Machine-learning estimates, not calculations

tetragonal CdZnTe₂(001) [zincblende (100)]/tetragonal K₂HgO₂(001) interface
functional: ML-predicted r²SCAN+rVV10
work of separation: 0.32 J/m²

R-3m NaLuS2(10-14) on Pm-3m CsPbCl3(110)
functional: ML-predicted r²SCAN+rVV10
work of separation: 0.41 J/m²